# Approximate values from a learned model for materials that may not exist

formula  method  n-type Schottky barrier [eV]
Pb(001)/AlF3(10−10) interface  ML-r2SCAN+rVV10 with HSE06 band edges  1.67
Tl(0001) on Li2CO3(001) (zabuyelite structure)  ML-r2SCAN+rVV10 with HSE06 band edges  3.04
Pd(111) on Li3PO4(110) (lithiophosphate structure)  ML-r2SCAN+rVV10 with HSE06 band edges  5.18
In(101) on B2O3(01−11) (trigonal boria structure)  ML-r2SCAN+rVV10 with HSE06 band edges  2.67
Nb(110)/CaZrO3(001) interface  ML-r2SCAN+rVV10 with HSE06 band edges  1.07
Au(111)/LaPO4(001) interface  ML-r2SCAN+rVV10 with HSE06 band edges  4.02
Ga(010)/SrHfO3(001) interface  ML-r2SCAN+rVV10 with HSE06 band edges  1.79
Os(0001)/LaOBr(001) interface  ML-r2SCAN+rVV10 with HSE06 band edges  1.73
Fe(110) on BP(110) (zinc blende structure)  ML-r2SCAN+rVV10 with HSE06 band edges  1.19
CuPd(110)/LiGaO2(100) interface  ML-r2SCAN+rVV10 with HSE06 band edges  2.16
Nb(110)/Al-terminated LiAlO2(101) interface  ML-r2SCAN+rVV10 with HSE06 band edges  2.63
TiAl(101)/LaScO3(001) interface  ML-r2SCAN+rVV10 with HSE06 band edges  1.49
Pt(001)/KTaO3(110) interface  ML-r2SCAN+rVV10 with HSE06 band edges  0.33
RuAl(110) on MgO(110) (rock salt structure)  ML-r2SCAN+rVV10 with HSE06 band edges  2.92
Os(0001)/rutile-type TiO2(101) interface  ML-r2SCAN+rVV10 with HSE06 band edges  0.82
Ta(110)/CaCO3(10−14) interface  ML-r2SCAN+rVV10 with HSE06 band edges  2.81
W(110)/KBr(001) interface  ML-r2SCAN+rVV10 with HSE06 band edges  1.99
NiAl(110)/BaO-terminated BaTiO3(001) interface  ML-r2SCAN+rVV10 with HSE06 band edges  0.48
Ni(001)/Ta2O5(100) interface  ML-r2SCAN+rVV10 with HSE06 band edges  0.99
Ni(111)/ZnO(10−10) interface  ML-r2SCAN+rVV10 with HSE06 band edges  0.28
Ba(110)/MgO(001) interface  ML-r2SCAN+rVV10 with HSE06 band edges  2.09
Cu(001)/SnO2(110) interface  ML-r2SCAN+rVV10 with HSE06 band edges  -0.17
CuAu(101)/PbWO4(001) interface  ML-r2SCAN+rVV10 with HSE06 band edges  1.54
Al3Sc(111)/polar orthorhombic hafnia-type HfO2(210) interface  ML-r2SCAN+rVV10 with HSE06 band edges  1.99
Pt(111)/NaCl(110) interface  ML-r2SCAN+rVV10 with HSE06 band edges  3.46
NiAl(110)/ZnF2(110) interface  ML-r2SCAN+rVV10 with HSE06 band edges  1.21
Ru(0001)/Ca-terminated CaSnO3(010) interface  ML-r2SCAN+rVV10 with HSE06 band edges  0.60
Tl(0001)/LiCl(110) interface  ML-r2SCAN+rVV10 with HSE06 band edges  3.47
Re(0001)/Ti-terminated CaTiO3(010) interface  ML-r2SCAN+rVV10 with HSE06 band edges  0.46
Zr(0001) on TiO2(100) (rutile structure)  ML-r2SCAN+rVV10 with HSE06 band edges  0.31
Zn(0001)/ZnF2(100) interface  ML-r2SCAN+rVV10 with HSE06 band edges  0.43
Sb(0001)/Sr-terminated SrHfO3(010) interface  ML-r2SCAN+rVV10 with HSE06 band edges  3.81